Machine-learning estimates, not calculations

monoclinic HfO2 (P21/c), complex of interstitial Cu and an extra, interstitial H atom
functional: ML-predicted HSE06
binding energy (positive if they attract) (Fermi level at the conduction band's bottom): 0.15 eV

wurtzite GaN, extra Be atom between lattice sites as a nearest neighbour of an extra Ga atom between lattice sites
functional: ML-predicted HSE06
binding energy (positive if they attract) (Be_i(+2) + Ga_i(+1) + 2 e⁻ → Be_i–Ga_i(+1)): 0.7 eV

4H-SiC, single Si atom replacing C as a nearest neighbour of one Mg atom in place of a host Si atom
functional: ML-predicted HSE06
remark: shallow levels aren't counted
energy of the 0/-1 transition above the valence band top: 1.39 eV

beta-Ga2O3 (C2/m), P on Ga's site next to a vacancy of O
functional: ML-HSE06
remark: shallow levels aren't counted
location of ε(+4/+2) above the valence band edge: 2.3 eV

InGaZnO4 (P2/m), one Hf atom in place of a host In atom and the Nb-on-In substitution side by side, an ordered alloy
functional: ML-predicted HSE06
binding energy (positive if they attract) (Fermi level at mid-gap): -0.32 eV

h-BN, N_B-W_B complex
functional: ML-HSE06
remark: shallow levels aren't counted
ε(-1/-2) − E_V: 5.41 eV

monoclinic ZrO2, Ta on Zr's site next to Ti on Zr's site
functional: ML-predicted HSE06
reaction energy gain for Ta_Zr(0) + Ti_Zr(-1) → Ta_Zr–Ti_Zr(-1): 0.09 eV

diamond cubic Si, nearest-neighbor pair of a Fe interstitial and Pt in place of one Si atom
functional: ML-estimated HSE06
complex binding energy for total charge -1: 0.91 eV